Machine-learning estimates, not calculations

At the surrogate r2SCAN+rVV10 level, R3m InSe(0001) with a Pmc2₁ AlInN₂(100) [wurtzite (11-20)] overlayer shows a separation work of 0.39 J m⁻².

According to surrogate r2SCAN+rVV10, I4/mmm WSi₂(001) with a Fd-3m TiW(100) [bcc (100)] overlayer has a separation work of 5.42 J m⁻².

According to surrogate r2SCAN+rVV10, P6₃/mmc SrAgP(10-10) with a F-43m NiMnSb(110) overlayer (remark: this method failed a lab check: work of separation) has a separation work of 1.1 J m⁻².

At the surrogate r2SCAN+rVV10 level, P4/nmm SrHCl(001) on Pm-3m SrTiO3(100) shows a separation work of 0.64 J m⁻².

According to surrogate r2SCAN+rVV10, Fm-3m NiSi2(110) on Pm-3m CoAl(100) has a separation work of 4.85 J m⁻².

At the surrogate r2SCAN+rVV10 level, Fm-3m PbS(100) with a Pm-3m YB₆(111) overlayer (remark: this method failed a lab check: work of separation) shows a separation work of 0.75 J m⁻².

According to surrogate r2SCAN+rVV10, Fm-3m Ir(110) with a Pbcn FeAl₃Si₂(100) overlayer has a separation work of 5.04 J m⁻².

At the surrogate r2SCAN+rVV10 level, P6₃/mcm Zr₅Al₃C(10-10) with a Pm-3m Po(100) overlayer shows a separation work of 1.91 J m⁻².